Estimates, from a fitted model

ML-estimated longitudinal sound speed [km/s]
Sc4Si3 7.3
Ba0.42Ni4Sb3.2Sn8.8 4.17
P2S2O11 5.3
ZnTiCr2Sb2 4.72
GaC2N3 5.6
Ba0.65Sr0.35Co1.9As2 4.32
Ge0.98TeBi0.02 3.27
CoZn0.55TiSn0.45 (space group F-43m) 5.5
Na7Mn6Cl19 3.81
Mg2Si0.49Sn0.5Bi0.0096Sb0.0004 5.9
YW2Sn20 3.46
Ni3S 5.4
Mg2CaP2 7.0
Zr0.2Ti0.8W2 5.1
Cu2Ga0.25Ge0.75Se3 3.88
Al0.0485Zr0.9215Se2 3.50